| Formula | Space group | System | Functional | Result |
|---|---|---|---|---|
| cubic ScGa | Pm-3m | (110) surface plane | an ML model of the study of adsorption in HSE06 (starting from r²SCAN's structures) | HSE06 adsorption energy of N -1.69 eV |
| Ba4SrAu | P21/m | (10-1) surface | an ML model of the study of adsorption in HSE06 (starting from r²SCAN's structures) | HSE06 adsorption energy of H -0.67 eV |
| GeAs4Se8 | F-43m | (100) surface | an ML model of the study of adsorption in HSE06+D4 (starting from r²SCAN+rVV10's structures) | ΔE_O* (HSE06+D4) 1.71 eV |
| ZnY2O4 | Fd-3m | (100) surface | an ML model of the study of adsorption in HSE06 (starting from r²SCAN's structures) | HSE06 adsorption energy of S 0.34 eV |
| tetragonal BeCdSn2As4 | I-4 | (110) surface plane | ML-BEEF-vdW, on RPBE's structures | ΔE_CO* (BEEF-vdW) -0.52 eV |
| monoclinic CaY7MnGe8Pd7 | Pm | (110) surface plane | ML-RPBE | E_ads(C) from RPBE 2.54 eV |
| trigonal Ni4Nb2O9 | P-3c1 | (0001) surface plane | an ML model of the study of adsorption in HSE06 (starting from r²SCAN+rVV10's structures) | HSE06 adsorption energy of S 0.87 eV |
| tetragonal Mo2Ni4GaSn | P4/mmm | (110) surface plane | ML-RPBE | E_ads(O) from RPBE -0.69 eV |
| orthorhombic IrW | Cmmm | (111) surface plane | ML-RPBE | ΔE_OH* (RPBE) -0.62 eV |
| tetragonal Ta2Co3 | I4/mmm | (103) surface plane | ML-RPBE | ΔE_OH* (RPBE) -1.54 eV |
| monoclinic Ta7Ga4Si3Rh4 | C2 | (101) surface plane | ML-RPBE | ΔE_CH3* (RPBE) 0.08 eV |
| hexagonal Ba2RhAl | P63/mmc | (0001) surface plane | ML-RPBE | ΔE_CO* (RPBE) -0.73 eV |